Surrogate-model predictions

rock-salt MgO [Fm-3m], As interstitial migration, neutral by ML-estimated hybrid DFT (HSE06) → migration barrier 0.61 eV
fluorite CaF2, (O_F + Be_i) complex by ML-hybrid DFT (HSE06) → complex binding energy for O_F (q = 0) + Be_i (q = +2) → (O_F–Be_i) (q = +2) (positive means attraction) 0.41 eV
diamond cubic Si [Fd-3m], (Ag_Si + Sn_Si) complex by surrogate hybrid DFT (HSE06) → complex binding energy for EF at the VBM (positive means attraction) 0.34 eV
tungstenite (S2W) [P63/mmc], (Li_W + Nb_W) complex by estimated hybrid DFT (HSE06) → complex binding energy for Li_W (q = 0) + Nb_W (q = -1) + h⁺ → (Li_W–Nb_W) (q = 0) (positive means attraction) 0.41 eV
α-quartz O2Si [P3221], I interstitial migration, -1 charge state by ML-estimated DFT (r2SCAN) → migration barrier 0.35 eV
wurtzite AlN [P63mc], S on N's site next to interstitial Cl by ML-estimated hybrid DFT (HSE06) → complex binding energy for EF at midgap (positive means attraction) -0.02 eV
wurtzite OZn [P63mc], Ti interstitial migration, +4 charge state by estimated hybrid DFT (HSE06) → migration barrier 1.5 eV
wurtzite GaN [P63mc], P on N's site next to interstitial Mn by surrogate hybrid DFT (HSE06) → complex binding energy for P_N (q = 0) + Mn_i (q = 0) → (P_N–Mn_i) (q = 0) (positive means attraction) 0.21 eV
tetragonal OSn [P4/nmm], Mo interstitial migration, +1 charge state by estimated hybrid DFT (HSE06) → migration barrier 0.96 eV
ZB AsGa, (Ge_Ga + P_Ga) complex by ML-predicted hybrid DFT (HSE06) → complex binding energy for neutral defects (positive means attraction) 0.13 eV
bixbyite In2O3 [Ia-3], (Be_In + Be_i) complex by ML-predicted hybrid DFT (HSE06) (remark: shallow levels aren't counted) → trap depth Ec − Et (+/2+) 2.33 eV
Al2O3 [C2/m], F migration by the interstitial mechanism, θ-phase, charge +1 by surrogate hybrid DFT (HSE06) → migration barrier 1.86 eV
4H-CSi, complex formed by a Hf-on-C substitution and a vanadium-on-C substitution by estimated hybrid DFT (HSE06) → complex binding energy for Hf_C (q = 0) + vanadium_C (q = +1) → (Hf_C–vanadium_C) (q = +1) (positive means attraction) 0.67 eV
diamond (C), (In_C + N_C) complex by ML-estimated hybrid DFT (HSE06) (remark: shallow levels aren't counted) → trap level Et − Ev (2-/-) 5.04 eV
HfZrO4 [Pc], Al on Zr's site next to Si on Zr's site, an ordered alloy by surrogate hybrid DFT (HSE06) (remark: shallow levels aren't counted) → trap level Et − Ev (+/2+) 0.57 eV
InGaZnO₄ (IGZO) [P2/m], boron substituting for zinc complexed with titanium substituting for zinc, an ordered alloy by ML-estimated hybrid DFT (HSE06) → complex binding energy for EF at midgap (positive means attraction) -0.33 eV
HfO2 [Pca21], Na on Hf's site next to interstitial Cu by ML-predicted hybrid DFT (HSE06) → complex binding energy for Na_Hf (q = 0) + Cu_i (q = +2) → (Na_Hf–Cu_i) (q = +2) (positive means attraction) 0.93 eV
Cu2O [Pn-3m], Fe on Cu's site next to Te on O's site by estimated hybrid DFT (HSE06) → complex binding energy for EF at midgap (positive means attraction) 0.45 eV
beta-Ga2O3, (Mo_Ga + Zn_Ga) complex by ML-hybrid DFT (HSE06) → complex binding energy for Mo_Ga (q = +2) + Zn_Ga (q = -1) → (Mo_Ga–Zn_Ga) (q = +1) (positive means attraction) 0.92 eV
β-Si3N4 [P63/m], B on Si's site next to Sn on Si's site by ML-hybrid DFT (HSE06) → complex binding energy for B_Si (q = -1) + Sn_Si (q = 0) → (B_Si–Sn_Si) (q = -1) (positive means attraction) 0.23 eV
cubic Y2O3 [Ia-3], interstitial Cu next to interstitial H by ML-hybrid DFT (HSE06) (remark: shallow levels aren't counted) → trap level Et − Ev (0/2+) 3.14 eV
zinc-blende InP, (C_P + F_i) complex by ML-hybrid DFT (HSE06) (remark: shallow levels aren't counted) → trap level Et − Ev (2-/0) 0.99 eV
zircon-type HfO4Si [I41/amd], Ta interstitial migration, +3 charge state by ML-predicted DFT (r2SCAN) → migration barrier 0.73 eV
tetragonal GeO2, (N_O + C_i) complex by estimated hybrid DFT (HSE06) (remark: shallow levels aren't counted) → trap level Et − Ev (+/3+) 1.81 eV
zinc-blende GaP [F-43m], complex formed by Ni in an interstitial position and vanadium in an interstitial position by surrogate hybrid DFT (HSE06) → complex binding energy for neutral defects (positive means attraction) 0.49 eV
rhombohedral AlLaO3 [R-3c], Co interstitial migration, +3 charge state by ML-predicted DFT (r2SCAN) → migration barrier 2.51 eV
baddeleyite (O2Zr), (Ni_i + Zr_i) complex by ML-predicted hybrid DFT (HSE06) (remark: shallow levels aren't counted) → trap level Et − Ev (0/+) 4.33 eV
zinc-blende CdTe [F-43m], Na on Cd's site next to Sn on Cd's site by ML-estimated hybrid DFT (HSE06) (remark: shallow levels aren't counted) → trap depth Ec − Et (-/+) 0.33 eV
molybdenite (MoS2) [P63/mmc], (Sc_Mo + V_S) complex by ML-estimated hybrid DFT (HSE06) → complex binding energy for EF at the CBM (positive means attraction) -0.22 eV
TeZn [F-43m], (In_Zn + V_Te) complex by surrogate hybrid DFT (HSE06) → complex binding energy for EF at midgap (positive means attraction) 0.61 eV
NiSi2 [Fm-3m], Mg migration by the vacancy mechanism, fluorite-type, on Si's site, paired with a vacancy of Si by ML-predicted DFT (r2SCAN) → migration barrier 1.95 eV
diamond-cubic Ge, (Ag_Ge + N_Ge) complex by estimated hybrid DFT (HSE06) → complex binding energy for Ag_Ge (q = -1) + N_Ge (q = 0) → (Ag_Ge–N_Ge) (q = -1) (positive means attraction) 1.65 eV